## Ba₆S₂Se₃Te [C2/m]
ML-hybrid DFT (HSE06) results
electronic permittivity: 4.7

## RhSeY₂ [R3̄m], (0001) facet
ML-r2SCAN+rVV10 results
work function: 4.6 eV

## InGaSb₂(001) [zincblende (100)] contacted by TiW(100) [bcc (100)]
ML-r2SCAN+rVV10 with HSE06 band edges results
remark: this method failed a lab check
electron barrier: 0.1 eV

## O₈PaRbV₂ [P3̄m1]
ML-DFT (r2SCAN) results
formation energy: -2.9 eV per atom